Estimates, from a fitted model

# ML-estimated shear modulus [GPa]; ML-estimated bulk modulus [GPa]; ML-estimated formation enthalpy per atom [eV/atom]
K9O2: 2.3 7.1 -0.64
CdCuNi: 40 118 -0.03
Dy2BaAl2O7: 100 162 -3.66
Sm2CaAl2O7: 110 173 -3.65
CaGd2Al2O7: 110 179 -3.64
Al1.08Cu0.92: 62 116 -0.20
BaMoFe: 18 43.5 0.19
GaSiF2: 19 27.7 -2.04
FeS5: 17 22.6 -0.22
Ti2BSe: 90 148 -1.10
Fe5H3Se9: 15 29.5 -0.31
MoP1.96N0.04: 130 224 -0.52
Tb2Au5Cl21 (P-1, triclinic): 6.2 13.6 -0.97
Ga1.88Fe0.12O3: 78 196 -2.20
SnRu3: 90 232 0.02
LuO(OH): 55 106 -2.87
MgNbRh: 46 149 -0.36
Zn3N: 45 86 0.02
TlGeMo: 55 97 0.08
HfC0.291O0.679: 120 243 -2.32
TiAs6WO13: 23 30.9 -1.69
TlCl3: 6.1 12.9 -0.82
YHSeO5 (P21/c): 35 75 -1.99
SrMg(CO3)2: 40 83 -2.43
ZnCaCdAs2: 35 59 -0.70
Zr3GeC2: 120 177 -1.02
Sm2Al3Mo4C3 (C2/c, monoclinic): 90 149 -0.41
Cu2Ga0.02Ge0.98Se3 (Imm2): 23 52 -0.30
NiGeCo2: 60 200 -0.21
Ti4Nb6AlSb3C6: 110 178 -0.73
Al2Re: 120 180 -0.40